Estimates from a network trained on simulations (not calculations):

Calculations on a-SiO2/(Mo,W)Ox/a-HfO2 (Mo:W = 75:25 in the interlayer) with ML-r²SCAN (remark: a learned potential made the glass; this method failed a lab check; the HfO2 is largely crystalline) yield a ΔVt of -0.223 V.
Calculations on a NiSi2 (111) contact to 1L ZrS3 with ML-r²SCAN+rVV10 yield a work of adhesion W_adh for rigid separation of 0.37 J/m2.